Machine-learning estimates, not calculations

## tetragonal NbGa₃(001) on top of hexagonal Mo₂GaC(0001)
ML-r2SCAN+rVV10 results
interface separation energy: 4.8 J m⁻²

## tetragonal MnPt(110) on top of orthorhombic Ti₆Ge₅(010)
ML-r2SCAN+rVV10 results
interface separation energy: 3.3 J m⁻²

## R-3m Sr2NBr(10-14) on I-42d CuAlTe2(110)
ML-r2SCAN+rVV10 results
interface separation energy: 0.8 J m⁻²

## hexagonal Mo₂GaC(0001) on top of tetragonal Co₂B(211)
ML-r2SCAN+rVV10 results
interface separation energy: 5.5 J m⁻²

## cubic V(111) on top of orthorhombic V₂B₃(111)
ML-r2SCAN+rVV10 results
interface separation energy: 5 J m⁻²

## tetragonal Tb₂O₂Te(101) on top of hexagonal TlInS₂(0001)
ML-r2SCAN+rVV10 results
interface separation energy: 0.6 J m⁻²

## cubic NdSe(100) on top of hexagonal Ti₂GaC(0001)
ML-r2SCAN+rVV10 results
interface separation energy: 2.2 J m⁻²

## orthorhombic Ru₂Si(001) on top of monoclinic CaGa₄O₇(110)
ML-r2SCAN+rVV10 results
remark: this method failed a lab check: work of separation
interface separation energy: 2 J m⁻²

## cubic Cs(100) on top of rhombohedral NaInS₂(101̄4)
ML-r2SCAN+rVV10 results
remark: this method failed a lab check: work of separation
interface separation energy: 0.6 J m⁻²

## P63/mmc Re(0001) on F-43m ZnTe(110)
ML-r2SCAN+rVV10 results
remark: this method failed a lab check: work of separation
interface separation energy: 1.8 J m⁻²

## Pm-3m TiRe(100) on I-42d CuInS2(110)
ML-r2SCAN+rVV10 results
remark: this method failed a lab check: work of separation
interface separation energy: 2.7 J m⁻²

## Na(110) in contact with fluorite-structured CeO₂(111)
ML-r2SCAN+rVV10 results
remark: this method failed a lab check: a work of adhesion's change between two substrates
work of interfacial separation per unit area: 1.2 J m⁻²

## P-421c Pd4Se(001) on I41/a CaZnF4(001)
ML-r2SCAN+rVV10 results
remark: this method failed a lab check: work of separation
interface separation energy: 0.7 J m⁻²

## hexagonal Ni₃N(0001) on top of tetragonal Y₂BiO₂(001)
ML-r2SCAN+rVV10 results
interface separation energy: 3.6 J m⁻²

## cubic YSe(100) on top of orthorhombic LaYO₃(100)
ML-r2SCAN+rVV10 results
remark: this method failed a lab check: work of separation
interface separation energy: 1.2 J m⁻²

## P63/mmc RhTe(10-10) on Ibam Ba2ZnAs2(010)
ML-r2SCAN+rVV10 results
remark: this method failed a lab check: work of separation
interface separation energy: 0.6 J m⁻²

## orthorhombic As₂O₅(100) on top of cubic BaO(100)
ML-r2SCAN+rVV10 results
interface separation energy: 1.5 J m⁻²

## Pd(001) in contact with FeB-structured TiB(101)
ML-r2SCAN+rVV10 results
remark: this method has passed no lab check, and failed one on pairs that react
work of interfacial separation per unit area: 4.5 J m⁻²

## orthorhombic Cu₂CdGeS₄(010) on top of rhombohedral YOF(0001)
ML-r2SCAN+rVV10 results
interface separation energy: 0.4 J m⁻²

## cubic PbSe(100) on top of cubic C(111)
ML-r2SCAN+rVV10 results
interface separation energy: 2.3 J m⁻²

## P63/mmc Ti2InN(0001) on Fm-3m Rh(110)
ML-r2SCAN+rVV10 results
interface separation energy: 6 J m⁻²

## Pd(111) in contact with TaN-terminated TaN(101̄1) (tungsten carbide type)
ML-r2SCAN+rVV10 results
remark: this method has passed no lab check, and failed one on pairs that react
work of interfacial separation per unit area: 3.6 J m⁻²

## cubic Pb(111) on top of orthorhombic KAuO₂(010)
ML-r2SCAN+rVV10 results
remark: this method failed a lab check: work of separation
interface separation energy: 0.2 J m⁻²

## hexagonal BeO(101̄0) on top of rhombohedral RbSmSe₂(0001)
ML-r2SCAN+rVV10 results
interface separation energy: 0.2 J m⁻²